Machine-learning estimates, not calculations

compound; method; remark; ideal work of separation [J m-2]
cubic SrO(100) on a rhombohedral SnSb2Te4(0001) substrate; estimated r2SCAN+rVV10; -; 0.4
orthorhombic SrSn(001) on a hexagonal BeO(11-20) substrate; estimated r2SCAN+rVV10; this method failed a lab check: work of separation; 0.4
hexagonal C(0001) on a hexagonal Ti(0001) substrate; estimated r2SCAN+rVV10; -; 2
orthorhombic PtSi(100) on a tetragonal BaTe3(101) substrate; estimated r2SCAN+rVV10; this method failed a lab check: work of separation; 1.3
orthorhombic Nb2C(100) on an orthorhombic CaAg(001) substrate; estimated r2SCAN+rVV10; -; 2.2
apatite Ca5P3O12F(0001) on a cubic InSb(111)A substrate; estimated r2SCAN+rVV10; -; 0.6
P63/mcm Zr5Si3(0001) on Pm-3m CoGa(110); estimated r2SCAN+rVV10; -; 3.2
monoclinic Ta2Se3(10-1) on a cubic YPt3(110) substrate; estimated r2SCAN+rVV10; -; 1.8
β-W(100) on a hexagonal Tb(10-10) substrate; estimated r2SCAN+rVV10; -; 3.9
hcp Os(10-11) on a hexagonal LaCu2(0001) substrate; estimated r2SCAN+rVV10; -; 4.2
Al(001)/ZrO2(−111) (baddeleyite type) stack; estimated r2SCAN+rVV10; this method failed a lab check: a work of adhesion's change between two substrates; 1.3
Cu(001)/rhenium diboride-type ReB2(11−20) stack; estimated r2SCAN+rVV10; this method has passed no lab check, and failed one on pairs that react; 3.9
trigonal Co2AlSi2(0001) on a cubic AgBr(100) substrate; estimated r2SCAN+rVV10; this method failed a lab check: work of separation; 1.1
P63/mcm Hf5Si3(10-10) on P6/mmm ThNi2(10-11); estimated r2SCAN+rVV10; -; 3.6
Ni(111)/Ti-terminated Mn5Si3-type Ti5Si3(0001) stack; estimated r2SCAN+rVV10; this method has passed no lab check, and failed one on pairs that react; 3.8
β-BeO2H2(001) on a cubic CdTe(110) substrate; estimated r2SCAN+rVV10; -; 0.4
monoclinic Pt3Si(10-1) on a fcc Ag(111) substrate; estimated r2SCAN+rVV10; -; 2.3
Chevrel-phase Mo3Te4(01-12) on a cubic TiCoSb(110) substrate; estimated r2SCAN+rVV10; this method failed a lab check: work of separation; 1.3
Pnnm PtGe2(110) on P6/mmm YbSi2(11-21); estimated r2SCAN+rVV10; -; 1.7
tetragonal Mo2B(101) on a fcc Al(111) substrate; estimated r2SCAN+rVV10; -; 3.8
La(111) on ReB2(11−20) (rhenium diboride structure); estimated r2SCAN+rVV10; this method has passed no lab check, and failed one on pairs that react; 3.6
cubic Ir(111) on an orthorhombic W2C(101) substrate; estimated r2SCAN+rVV10; -; 5
hexagonal Sm(0001) on a chalcopyrite ZnSnSb2(101) substrate; estimated r2SCAN+rVV10; this method failed a lab check: work of separation; 1.9
rhombohedral RbDyO2(10-14) on an orthorhombic Ba2ZnSb2(110) substrate; estimated r2SCAN+rVV10; -; 0.6